According to ML-r2SCAN and r2SCAN+rVV10, MgZn2S3 [Imm2] has a refractive index of 2.2.